Calculated results with some random noise added

monoclinic HfO2 (P21/c), F replacing an O atom paired with a V_Hf vacancy by approximate HSE06 (remark: the host may rearrange around F_O–v_Hf(0); the host may rearrange around v_Hf(0)) => neutral-state association energy 4.22 eV
α-quartz SiO2, single Zr atom replacing Si in the first coordination shell of a single Cu interstitial by approximate HSE06 => energy gain upon Zr_Si(0) + Cu_i(+2) → Zr_Si–Cu_i(+2) 0.42 eV